Surrogate-model predictions for real and hypothetical materials:

Task: estimate the ML-r²SCAN+rVV10 shifted to the HSE06 gap result for C14H26CdN2O14S2 [P-1].
Answer: birefringence at long wavelengths 0.267

Task: estimate the ML-r²SCAN+rVV10 shifted to the HSE06 gap result for BaLaAgS$_3$ [Pnma, orthorhombic].
Answer: birefringence at long wavelengths 0.040

Q: What does ML-r²SCAN+rVV10 shifted to the HSE06 gap give for BaCa$_4$Te$_5$ [I4/mmm, tetragonal]?
A: The birefringence at long wavelengths is 0.0046.

Task: estimate the ML-r²SCAN+rVV10 shifted to the HSE06 gap result for Rb2CrCl5 [Pnma].
Answer: birefringence at long wavelengths 0.0178

Q: What does ML-r²SCAN+U+rVV10 shifted to the HSE06 gap give for C2H6KSe10P2Sn2 [P-1]?
A: The birefringence at long wavelengths is 0.150.

Task: estimate the ML-r²SCAN+rVV10 shifted to the HSE06 gap result for RbNaPbO$_3$ [P2$_1$/m, monoclinic].
Answer: birefringence at long wavelengths 0.138

Q: What does ML-r²SCAN shifted to the HSE06 gap give for POAs [I2$_1$2$_1$2$_1$, orthorhombic]?
A: The birefringence at long wavelengths is 0.33.

Q: What does ML-r²SCAN+rVV10 shifted to the HSE06 gap give for C$_{24}$H$_{30}$N$_2$O$_6$ [P1, triclinic]?
A: The birefringence at long wavelengths is 0.235.

Q: What does ML-r²SCAN shifted to the HSE06 gap give for BaCuCr2O8 [P-1]?
A: The birefringence at long wavelengths is 0.109.

Task: estimate the ML-r²SCAN shifted to the HSE06 gap result for Sr$_3$Sc$_2$UN$_6$ [R-3m, rhombohedral].
Answer: birefringence at long wavelengths 0.117

Task: estimate the ML-r²SCAN+rVV10 shifted to the HSE06 gap result for C$_{10}$H$_{12}$BrN$_5$O$_3$ [P2$_1$, monoclinic].
Answer: birefringence at long wavelengths 0.265

Q: What does ML-r²SCAN shifted to the HSE06 gap give for BeSiAs$_2$ [I-42d, tetragonal]?
A: The birefringence at long wavelengths is 0.0164.

Q: What does ML-r²SCAN+rVV10 shifted to the HSE06 gap give for CsRbSb2P2S7 [P21]?
A: The birefringence at long wavelengths is 0.207.

Task: estimate the ML-r²SCAN+rVV10 shifted to the HSE06 gap result for C7H4YN4O3 [P21/c].
Answer: birefringence at long wavelengths 0.34

Q: What does ML-r²SCAN shifted to the HSE06 gap give for Y$_3$O$_3$Bi [R-3, rhombohedral]?
A: The birefringence at long wavelengths is 0.37.

Task: estimate the ML-r²SCAN+rVV10 shifted to the HSE06 gap result for SnGe$_2$TeO$_2$ [Cmc2$_1$, orthorhombic].
Answer: birefringence at long wavelengths 0.41